These calculated values have been blurred a little, so none is exact

According to approximate HSE06, Sr substituting for Hf and the Zr-on-Hf substitution side by side in ferroelectric orthorhombic HfO2 (remark: the host may rearrange around Sr_Hf–Zr_Hf(+2); the host may rearrange around Sr_Hf–Zr_Hf(+1)) has a thermodynamic charge transition level (+2/+1) from the valence band of 0.83 eV.
At the approximate HSE06 level, the Al_Si-Mg_Si pair in 4H-SiC (P63mc) shows a E(-2/-3) − E_VBM of 1.78 eV.
According to approximate HSE06, N substituting for O next to a W_Hf substitution in HfZrO4 (Pc) (an ordered alloy) (remark: a level of N_O–W_Hf may be missing) has a ε(+1/0) referenced to the valence band edge of 3.17 eV.